{"compound": "Ba5Sn2As6 (barium tin arsenide)", "space_group": "Pbam", "method": "ML-r²SCAN + SOC", "valence spin splitting [meV]": 0.0}
{"compound": "AuBiAs", "space_group": "P213", "method": "ML-r²SCAN + SOC", "valence spin splitting [meV]": 43.7}